Estimates, from a fitted model

Table. ML-estimated highest zone-center phonon frequency [cm⁻¹].
BaIn6Cu7, 220
trigonal Ca₃Ta₂Zn₀.₅₅Cd₀.₄₅O₉ (#164), 840
Zn(BrO₃)₂, 880
RbCa3Cl7, 290
Cs₀.₈Rb₀.₂BrCl₆, 420
K₃SbI₆, 160
CsFe₃Se₂O₆F₆, 860
cubic Si₃P₄ (#227), 530
In2NiO5Sr, 700
Ca₄P₂SnH₂O₈, 1900
orthorhombic BaSi₂S₀.₀₈O₄.₉₂ (#62), 1200
NaH₂N₀.₉₅O₀.₀₅, 3300
BaVSe₂O₆, 890
CaCeN2, 590
La₂Li₀.₅₂Cu₀.₄₈O₄, 670
Mn₀.₈₈₅Cr₀.₁₀₇₅B₀.₀₀₄₅O₀.₀₀₁₈, 340
K₂PtRu₂, 400
Ta₅S₂, 390
Li₂Ca(WO₄)₂, 910
SbWC, 690
orthorhombic Ag₂IrO₂ (#71), 550
SnP₂S₂N₂, 1100
Li₂Zn(MoO₄)₂, 930
Ba₂ZnTeO₆, 720